Note: every value here is a machine-learned estimate of the named method's result; none was calculated or measured. Some random noise has been added.

For the binding energy (positive if they attract) (between neutral defects) of Znᵢ–Y_Si in Si, ML-estimated HSE yields 2.6 eV.
As for the Ag interstitial neighboring the B interstitial in diamond cubic elemental silicon (Fd-3m), the pairing energy (neutral defects, positive if bound) with ML-estimated HSE comes out at 1.1 eV.
ML-estimated HSE predicts the binding energy E_b for neutral pair from neutral constituents (energy released on pairing) for a substitutional rhenium impurity paired with a substitutional lithium impurity (Re_{Ge}–Li_{Ge}) in Ge to be 1.9 eV.
Our ML-estimated HSE estimate of the complex binding energy for neutral pair from neutral constituents (positive = bound) for Sb_Si-O_Ge in zinc-blende SiGe (ordered alloy) is 1.4 eV.
In the case of a single B2SeV defect in diamond cubic Si (remark: all defects neutral), the overall binding energy from ML-estimated HSE is 3.9 eV.
Next is a defect pair of the C interstitial and substitutional Ba (C_i–Ba_Si) in diamond cubic Si, where ML-estimated HSE puts the binding energy (positive if they attract) (between neutral defects) at 1.6 eV.
Method: ML-estimated HSE; property: pair binding energy (isolated defects minus complex) for neutral defects; structure: the complex formed by boron at an interstitial site and nickel at an interstitial site in zinc-blende Si0.5Ge0.5 (ordered arrangement of the alloy atoms); value: 1.5 eV.
Within ML-estimated HSE, the binding energy of the added interstitial for the cobalt interstitial attached to the MgV complex in diamond-cubic germanium (Fd-3m) (remark: all defects neutral) comes to 1.9 eV.
Our ML-estimated HSE estimate of the binding energy of the added interstitial for an interstitial zirconium atom trapped by a single B2V defect in diamond-cubic germanium (No. 227) (remark: all defects neutral) is 4.8 eV.
We report the ML-estimated HSE incremental binding energy (separate cluster and interstitial minus the combined complex, all neutral) for one nickel atom in an interstitial position added to the vacancy-centred SnV cluster in diamond cubic Si (Fd-3m) as 2.71 eV.
Question: For the Si_Ge–Li_Ge pair in diamond-cubic Ge, what is the Eb (energy released on pairing) for neutral pair from neutral constituents in ML-estimated HSE? Answer: 0.1 eV.
For F on Ge's site next to interstitial Hf in diamond-cubic Ge (Fd-3m), ML-estimated HSE gives the binding energy for neutral defects (isolated defects minus complex) as 2.7 eV.
The table lists the ML-estimated HSE complex binding energy for neutral defects (> 0 is attractive) for a defect pair of a Zn interstitial defect and a substitutional Cl atom in Ge (germanium) as 2.8 eV.
Evaluating the interstitial trapping energy (energy before capture minus energy after, neutral charge states throughout) for diamond cubic Si (Fd-3m) containing one tantalum atom in an interstitial position attached to a vacancy with three Sb on neighbouring lattice sites with ML-estimated HSE gives 2.0 eV.
Method: ML-estimated HSE; property: association energy (neutral pair from neutral constituents, isolated defects minus complex); structure: interstitial Al next to interstitial Ni in diamond cubic Si (Fd-3m); value: about 0.95 eV.
